Within ML-r2SCAN+rVV10, Ag₂₁ZnCa₂Sb₄P (Cmmm) is found to have a solar absorptance of an opaque sample of 37.5 %.
Zn₂Pd₄La₂Ge (P1) was studied in ML-DFT-r2SCAN, where its solar absorptance of an opaque sample equals 41.4 %.